Machine-learning estimates, not calculations

crystal & symmetry & system & functional & remark & result \\
\hline
HfO$_{2}$ (hafnium oxide) & #29 & hafnium antisite on the oxygen site adjacent to phosphorus at the hafnium position & ML-predicted HSE06 & shallow levels aren't counted & transition level above valence band (-2/-3) 5.18 eV \\
Si (silicon) & - & chromium interstitial defect adjacent to a vanadium interstitial defect & surrogate HSE06 & shallow levels aren't counted & transition level above valence band (+2/+1) 0.28 eV \\
AlN (aluminum nitride) & - & sulfur at the nitrogen position adjacent to tin at the aluminum position & ML-predicted HSE06 & shallow levels aren't counted & transition level above valence band (0/-1) 5.41 eV \\
cassiterite (tin dioxide) & - & beryllium at the tin position adjacent to sulfur at the oxygen position & ML-HSE06 & shallow levels aren't counted & transition level above valence band (+2/0) 1.82 eV \\
sapphire (alumina) & - & niobium at the aluminum position adjacent to titanium at the aluminum position & ML-estimated HSE06 & shallow levels aren't counted & transition level above valence band (-2/-3) 8 eV \\
4H-silicon carbide & #186 & antimony at the carbon position adjacent to a hydrogen interstitial defect & surrogate HSE06 & shallow levels aren't counted & transition level above valence band (+2/0) 1.29 eV \\
monoclinic zirconia & #14 & carbon at the zirconium position adjacent to an oxygen vacancy & ML-HSE06 & shallow levels aren't counted & transition level above valence band (+2/0) 3.67 eV \\
alpha-quartz silica & - & copper interstitial defect adjacent to a nitrogen interstitial defect & surrogate HSE06 & shallow levels aren't counted & transition level above valence band (0/-2) 6.96 eV \\
ZnO (zinc oxide) & - & arsenic at the oxygen position adjacent to selenium at the oxygen position & surrogate HSE06 & shallow levels aren't counted & transition level above valence band (0/-1) 1.84 eV \\
α-quartz germanium dioxide & - & nitrogen at the oxygen position adjacent to tin at the germanium position & ML-HSE06 & shallow levels aren't counted & transition level above valence band (+3/+2) 0.45 eV \\
beta-gallium oxide & - & lithium at the gallium position adjacent to a copper interstitial defect & ML-estimated HSE06 & shallow levels aren't counted & transition level above valence band (+1/0) 1.13 eV \\
GaN (gallium nitride) & - & cadmium at the gallium position adjacent to the nitrogen self-interstitial & estimated HSE06 & shallow levels aren't counted & transition level above valence band (0/-1) 2.66 eV \\
fluorite calcium fluoride & - & tin at the calcium position adjacent to zirconium at the calcium position & ML-predicted HSE06 & shallow levels aren't counted & transition level above valence band (+1/0) 7.37 eV \\
Ge (germanium) & - & selenium at a substitutional site adjacent to the germanium self-interstitial & surrogate HSE06 & shallow levels aren't counted & transition level above valence band (+2/+1) 0.37 eV \\
cuprite (cuprous oxide) & - & germanium at the copper position adjacent to scandium at the copper position & ML-estimated HSE06 & shallow levels aren't counted & transition level above valence band (+2/+1) 0.71 eV \\
hexagonal lanthanum oxide & #164 & gallium at the lanthanum position adjacent to a manganese interstitial defect & surrogate HSE06 & shallow levels aren't counted & transition level above valence band (+4/+3) 1.43 eV \\
rutile TiO2 & P42/mnm & Mo on Ti's site next to interstitial H & ML-estimated HSE06 & shallow levels aren't counted & transition level above valence band (+3/+2) 2.35 eV \\
zincblende SiGe & - & lutetium at the silicon position adjacent to a nickel interstitial defect, an ordered alloy & ML-estimated HSE06 & shallow levels aren't counted & transition level above valence band (0/-1) 0.49 eV \\
hexagonal boron nitride & - & carbon at the boron position adjacent to lanthanum at the boron position & ML-HSE06 & shallow levels aren't counted & transition level above valence band (+2/+1) 0.41 eV \\
bixbyite In2O3 & Ia-3 & P on O's site next to W on In's site & estimated HSE06 & shallow levels aren't counted & transition level above valence band (+6/+4) 0.77 eV \\
cubic yttrium oxide & - & tellurium at the oxygen position adjacent to an iron interstitial defect & estimated HSE06 & shallow levels aren't counted & transition level above valence band (+1/0) 3.75 eV \\
rhombohedral LaAlO3 & R-3c & Ta on La's site next to interstitial Ni & ML-estimated HSE06 & shallow levels aren't counted & transition level above valence band (+4/+3) 2.04 eV \\
2H-MoS2 & P63/mmc & Nb on Mo's site next to Si on Mo's site & estimated HSE06 & shallow levels aren't counted & transition level above valence band (-1/-2) 0.74 eV \\
GaAs (gallium arsenide) & - & lanthanum at the gallium position adjacent to an arsenic vacancy & ML-estimated HSE06 & shallow levels aren't counted & transition level above valence band (+1/-1) 0.77 eV \\